Estimated by a model fitted to DFT

orthorhombic LaGaO3(110) covered by palmierite-type Sr3V2O8(0001) / ML-predicted r²SCAN+rVV10 / interface separation energy 1.36 J/m2
rhombohedral RbLaS2(0001) covered by bcc Cs(111) / ML-predicted r²SCAN+rVV10 (remark: this method failed a lab check: work of separation) / interface separation energy 0.52 J/m2
tetragonal SnO2(110) covered by CrB-type TaB(111) / ML-predicted r²SCAN+rVV10 (remark: this method failed a lab check: work of separation) / interface separation energy 2.35 J/m2
P63/mmc Nd(0001) on P-3m1 Ta2C(01-11) / ML-predicted r²SCAN+rVV10 / interface separation energy 2.74 J/m2
Fm-3m Rh(100) on I4/mcm Nb5Si3(100) / ML-predicted r²SCAN+rVV10 / interface separation energy 5.34 J/m2
cubic AuZn(111) covered by cubic CoGa(111) / ML-predicted r²SCAN+rVV10 / interface separation energy 3.21 J/m2
P63/mmc Zr(10-10) on Pna21 CdP2(100) / ML-predicted r²SCAN+rVV10 (remark: this method failed a lab check: work of separation) / interface separation energy 2.56 J/m2
cubic InSb(111)A covered by trigonal SrMg2Sb2(0001) / ML-predicted r²SCAN+rVV10 / interface separation energy 0.88 J/m2
cubic LuPd(100) covered by hexagonal Mg(10-10) / ML-predicted r²SCAN+rVV10 / interface separation energy 2.27 J/m2
GaSe(0001) (P63/mmc) covered by hexagonal LaZn5(0001) / ML-predicted r²SCAN+rVV10 (remark: this method failed a lab check: work of separation) / interface separation energy 0.52 J/m2
monoclinic NbAs2(001) covered by hexagonal ZrB2(10-11) / ML-predicted r²SCAN+rVV10 / interface separation energy 3.12 J/m2
monoclinic Gd3BiO3(100) covered by cubic BaO(100) / ML-predicted r²SCAN+rVV10 / interface separation energy 0.99 J/m2
P63/mmc Hf(10-10) on Fdd2 Ba3P4(100) / ML-predicted r²SCAN+rVV10 (remark: this method failed a lab check: work of separation) / interface separation energy 2.2 J/m2
P63/mmc Ti2AlC(0001) on Fm-3m InTe(111) / ML-predicted r²SCAN+rVV10 / interface separation energy 2.79 J/m2
tetragonal CuAl2(101) covered by monoclinic Hf2Te(001) / ML-predicted r²SCAN+rVV10 / interface separation energy 1.26 J/m2
hexagonal Pr(0001) covered by tetragonal PdHg(110) / ML-predicted r²SCAN+rVV10 / interface separation energy 2.44 J/m2
rhombohedral BaSnF6(10-10) covered by TaN(10-10) (P-6m2) / ML-predicted r²SCAN+rVV10 (remark: this method failed a lab check: work of separation) / interface separation energy 0.37 J/m2
cubic SrMg(111) covered by body-centered cubic Na(100) / ML-predicted r²SCAN+rVV10 / interface separation energy 0.71 J/m2
double perovskite Ca3WO6(010) covered by hexagonal TaB2(0001) / ML-predicted r²SCAN+rVV10 (remark: this method failed a lab check: work of separation) / interface separation energy 2.41 J/m2
cubic AlAs(110) covered by tetragonal TiSb2(101) / ML-predicted r²SCAN+rVV10 (remark: this method failed a lab check: work of separation) / interface separation energy 0.99 J/m2
hexagonal La(0001) covered by hexagonal YCu5(10-10) / ML-predicted r²SCAN+rVV10 / interface separation energy 2.44 J/m2
cubic CoAl2O4(100) covered by tetragonal Sr2Nb5O9(001) / ML-predicted r²SCAN+rVV10 (remark: this method failed a lab check: work of separation) / interface separation energy 2.54 J/m2
cubic SrTl(111) covered by hexagonal Tb(0001) / ML-predicted r²SCAN+rVV10 / interface separation energy 1.98 J/m2
cubic PbTe(100) covered by α-W(110) / ML-predicted r²SCAN+rVV10 (remark: this method failed a lab check: work of separation) / interface separation energy 2.09 J/m2